Surrogate-model predictions

ML-estimated r²SCAN+rVV10 predicts that WC (10-10) covered by FeNi<sub>3</sub> (110) has an ideal work of separation of 4.4 J m-2.

ML-estimated r²SCAN+rVV10 predicts that LuTaO<sub>4</sub> (010) covered by NbGe<sub>2</sub> (10-10) (remark: this method failed a lab check: work of separation) has an ideal work of separation of 1.1 J m-2.

ML-estimated r²SCAN+rVV10 predicts that trigonal La<sub>2</sub>O<sub>3</sub> (0001) covered by β-W (111) (remark: this method failed a lab check: work of separation) has an ideal work of separation of 2.8 J m-2.

ML-estimated r²SCAN+rVV10 predicts that HfB<sub>2</sub> (10-11) covered by V<sub>6</sub>Si<sub>5</sub> (010) has an ideal work of separation of 3.9 J m-2.

ML-estimated r²SCAN+rVV10 predicts that ZrTe<sub>3</sub> (001) covered by MoN (10-10) has an ideal work of separation of 0.8 J m-2.

ML-estimated r²SCAN+rVV10 predicts that FeAl<sub>6</sub> (111) covered by Na (110) has an ideal work of separation of 1 J m-2.

ML-estimated r²SCAN+rVV10 gives Pnma ZrGe(001) on P21/m HfTe3(001) an ideal work of separation of 1 J m-2.

ML-estimated r²SCAN+rVV10 gives Ga<sub>4</sub>GeO<sub>8</sub> (20-1) covered by MgBe<sub>2</sub>N<sub>2</sub> (0001) an ideal work of separation of 0.9 J m-2.

ML-estimated r²SCAN+rVV10 gives Fm-3m Pd(110) on I4/mmm TiGa3(112) an ideal work of separation of 3.9 J m-2.

ML-estimated r²SCAN+rVV10 predicts that CuAl<sub>2</sub> (211) covered by TbZn (100) has an ideal work of separation of 2.7 J m-2.

ML-estimated r²SCAN+rVV10 predicts that SrGa<sub>2</sub>Te<sub>4</sub> (010) covered by Sc<sub>5</sub>Si<sub>3</sub> (0001) (remark: this method failed a lab check: work of separation) has an ideal work of separation of 1.6 J m-2.

ML-estimated r²SCAN+rVV10 gives WO<sub>3</sub> (001) covered by ScAs (100) (remark: this method failed a lab check: work of separation) an ideal work of separation of 1.1 J m-2.

ML-estimated r²SCAN+rVV10 predicts that Fm-3m Co(111) on P63mc ZnS(10-10) [4H polytype] (remark: this method failed a lab check: work of separation) has an ideal work of separation of 1.4 J m-2.

ML-estimated r²SCAN+rVV10 predicts that P42/mnm SnO2(101) on C2/c Nb2O5(100) has an ideal work of separation of 3 J m-2.

ML-estimated r²SCAN+rVV10 predicts that HoMg (100) covered by Ta<sub>5</sub>N<sub>6</sub> (10-10) has an ideal work of separation of 4.5 J m-2.

ML-estimated r²SCAN+rVV10 gives P4/mmm Ba2Nb5O9(001) on P-42m AgIn5Se8(001) (remark: this method failed a lab check: work of separation) an ideal work of separation of 1 J m-2.

ML-estimated r²SCAN+rVV10 gives I41md TaP(103) on Fm-3m TaN(100) an ideal work of separation of 2.4 J m-2.

ML-estimated r²SCAN+rVV10 predicts that hexagonal CdS (0001)A covered by Ir (111) (remark: this method failed a lab check: work of separation) has an ideal work of separation of 2 J m-2.

ML-estimated r²SCAN+rVV10 gives TaSi<sub>2</sub> (0001) covered by MgCu<sub>2</sub> (111) an ideal work of separation of 4.2 J m-2.

ML-estimated r²SCAN+rVV10 gives C-type Pr<sub>2</sub>O<sub>3</sub> (100) covered by Mo (110) (remark: this method failed a lab check: work of separation) an ideal work of separation of 1.6 J m-2.

ML-estimated r²SCAN+rVV10 predicts that Immm Nb3B4(001) on P6/mmm YCu5(10-10) has an ideal work of separation of 3.7 J m-2.

ML-estimated r²SCAN+rVV10 gives SrNbO<sub>3</sub> (010) covered by PrPt<sub>2</sub> (110) an ideal work of separation of 2.5 J m-2.

ML-estimated r²SCAN+rVV10 gives Im-3m Ta(110) on P63mc CdS(0001)A (remark: this method failed a lab check: work of separation) an ideal work of separation of 3 J m-2.

ML-estimated r²SCAN+rVV10 predicts that HoHg (110) covered by NiSb<sub>2</sub> (110) has an ideal work of separation of 2.3 J m-2.